ML estimates for real and hypothetical materials.

crystal & symmetry & theory & result \\
\hline
Na$_2$GeCl$_6$ & Cmc2$_1$, no. 36 & ML-r2SCAN+rVV10 & c$_v$ at 298 K 0.632 J/(g K) \\
Sn$_2$AgIn$_{20}$Mg$_2$ & Imm2, no. 44 & ML-r2SCAN & interband part of Im ε(ω) at a photon energy of 2 eV 18.6 \\
Pt$_4$Ca$_3$Sr$_{21}$N$_4$ & Fm-3m, no. 225 & ML-r2SCAN+rVV10 & total solar absorptance of an opaque surface 50.8 % \\
Ni$_3$Sc & P6$_3$/mmc, no. 194 & ML-r2SCAN & L* (CIELAB colour) 81.7 \\
Eu$_4$Ti$_3$Sb$_2$RhPb$_6$ & Immm, no. 71 & ML-r2SCAN & C$_{33}$ 98 GPa \\
Al$_{10}$Zn$_7$Mg$_4$ & P-3, no. 147 & ML-r2SCAN & reflectivity (550 nm) 80.4 % \\
BaSF$_6$ & C2, no. 5 & ML-r2SCAN & estimated minimum vertical gap between the valence and conduction bands 5.07 eV \\
AgGd$_2$KSe$_4$ (001) surface & Cmcm, no. 63 & ML-r2SCAN+rVV10 & filled surface-state position with respect to the VB maximum 0.315 eV \\
AuRu$_4$Zn$_5$ & R3m, no. 160 & ML-r2SCAN & magnetisation μ$_{0M}$ 0.054 T \\
Cu$_4$CaSrSb$_2$As$_2$ & P4/nmm, no. 129 & ML-r2SCAN & worst-axis resistivity scaling figure of merit ρ$_0$ × λ 112 ×10⁻¹⁶ Ω m² \\
HfCu4Ga & F-43m & ML-r2SCAN & θ$_D$ 287 K \\
Zn$_9$Ir$_4$Ca$_{11}$ & Cmmm, no. 65 & ML-r2SCAN & root-mean-square Fermi velocity 3.77 ×10⁵ m/s \\